Estimated by a model fitted to DFT

monoclinic ZrO2 (space group P2_1/c), Si at the Zr position complexed with the Zr self-interstitial by ML-HSE06 (remark: shallow levels aren't counted) => (4+/2+) CTL above the VBM 3.11 eV
zinc-blende ZnS (space group F-43m), Y at the Zn position complexed with the Be interstitial by ML-estimated HSE06 => pair binding energy for Fermi energy at mid-gap (energy released on pairing) -0.72 eV
wurtzite BeO (space group P6_3mc), vanadium diffusing interstitially, +3 charge state by ML-r2SCAN => migration barrier 1.87 eV
alpha-Al2O3 (space group R-3c), Li at the Al position complexed with the O self-interstitial by ML-HSE06 => pair binding energy for neutral pair from neutral constituents (energy released on pairing) 2.15 eV
C54 TiSi2 (space group Fddd), Si-vacancy-assisted migration of Si-site Pt by ML-r2SCAN => migration barrier 1.36 eV
diamond-cubic C (space group Fd-3m), C-vacancy-assisted migration of C-site O, neutral by ML-predicted HSE06 => migration barrier 6.7 eV
ZnSe, Mo diffusing interstitially, +1 charge state by surrogate HSE06 => migration barrier 0.89 eV
low quartz (SiO2), Ge at the Si position complexed with the vanadium interstitial by ML-predicted HSE06 => pair binding energy for Fermi energy at the valence band edge (energy released on pairing) 0.09 eV
HfZrO4 (space group Pc), Be at the Zr position complexed with N at the O position, alloy with ordered site occupancy by estimated HSE06 => pair binding energy for (Be_{Zr}-N_{O})³⁻ formed from Be_{Zr}²⁻ + N_{O}⁻ (energy released on pairing) -0.44 eV
beta-Ga2O3 (space group C2/m), Mo on Ga's site next to Ti on Ga's site by ML-predicted HSE06 => pair binding energy for (Mo_{Ga}-Ti_{Ga})⁰ formed from Mo_{Ga}⁰ + Ti_{Ga}⁰ (energy released on pairing) 0.05 eV
tetragonal SrTiO3 (space group I4/mcm), O-vacancy-assisted migration of O-site Cl, +1 charge state by surrogate r2SCAN => migration barrier 2.77 eV
tetragonal rutile SnO2, Ga at the Sn position complexed with Sr at the Sn position by surrogate HSE06 => pair binding energy for neutral pair from neutral constituents (energy released on pairing) 1.24 eV
diamond cubic Si (space group Fd-3m), interstitial Cr next to interstitial vanadium (V, which isn't a vacancy) by ML-HSE06 => pair binding energy for neutral pair from neutral constituents (energy released on pairing) 1.11 eV
2H-WSe2, Hf at the W position complexed with O at the Se position by ML-predicted HSE06 => pair binding energy for Fermi energy at mid-gap (energy released on pairing) 0.49 eV
h-BN (space group P6_3/mmc), As at the N position complexed with Zn at the B position by estimated HSE06 (remark: shallow levels aren't counted) => (2+/+) CTL above the VBM 0.93 eV
monoclinic HfO2 (space group P2_1/c), F at the O position complexed with the Cu interstitial by ML-predicted HSE06 (remark: shallow levels aren't counted) => (3+/2+) CTL above the VBM 2.07 eV
Ge, Ge-vacancy-assisted migration of Ge-site Sb, -1 charge state by ML-predicted r2SCAN => migration barrier 0.91 eV
ZnTe (space group F-43m), Ti migration by the vacancy mechanism, zinc-blende, on Zn's site, paired with a vacancy of Zn, charge -3 by ML-estimated HSE06 => migration barrier 1.51 eV
rutile TiO2, La at the Ti position complexed with Nb at the Ti position by ML-estimated HSE06 => pair binding energy for (La_{Ti}-Nb_{Ti})²⁺ formed from La_{Ti}⁺ + Nb_{Ti}⁺ (energy released on pairing) 0.02 eV
GaN, Li at the Ga position complexed with a vacant Ga site by estimated HSE06 => pair binding energy for (Li_{Ga}-Vac_{Ga})²⁻ formed from Li_{Ga}²⁻ + Vac_{Ga}⁰ (energy released on pairing) 0.45 eV
HfSiO4 (space group I4_1/amd), In at the Si position complexed with a vacant O site by ML-estimated HSE06 (remark: shallow levels aren't counted) => (2+/+) CTL above the VBM 0.31 eV
4H-SiC (space group P63mc), Ga on Si's site next to interstitial Na by surrogate HSE06 => pair binding energy for neutral pair from neutral constituents (energy released on pairing) 3.58 eV
ZnO, S at the O position complexed with Se at the O position by ML-HSE06 => pair binding energy for (S_{O}-Se_{O})²⁺ formed from S_{O}⁰ + Se_{O}²⁺ (energy released on pairing) 0.64 eV
sinoite (Si2N2O), O on the N site complexed with Sn at the Si position by surrogate HSE06 (remark: shallow levels aren't counted) => (+/−) CTL above the VBM 3.2 eV
hexagonal La2O3 (space group P-3m1), Fe on La's site next to a vacancy of La by ML-estimated HSE06 (remark: shallow levels aren't counted) => (4−/6−) CTL above the VBM 5.09 eV
rhombohedral LiTaO3 (space group R3c), vanadium diffusing interstitially, +1 charge state by surrogate HSE06 => migration barrier 1.71 eV
C-type Sc2O3, Ag at the Sc position complexed with Ti at the Sc position by ML-predicted HSE06 => pair binding energy for Fermi energy at mid-gap (energy released on pairing) 0.77 eV
zinc-blende BAs (space group F-43m), Mn diffusing interstitially, -1 charge state by ML-HSE06 => migration barrier 1.94 eV
zircon (ZrSiO4), Al at the Si position complexed with Sn at the Zr position by ML-estimated HSE06 (remark: shallow levels aren't counted) => (+/0) CTL above the VBM 0.22 eV
GaSb, Ar diffusing interstitially, neutral by surrogate r2SCAN => migration barrier 0.98 eV
rutile GeO2, As at the Ge position complexed with Sr at the Ge position by ML-HSE06 (remark: shallow levels aren't counted) => (2+/+) CTL above the VBM 0.15 eV
CaF2 (space group Fm-3m), Nb on Ca's site next to Se on F's site by ML-predicted HSE06 (remark: shallow levels aren't counted) => (−/2−) CTL above the VBM 8.97 eV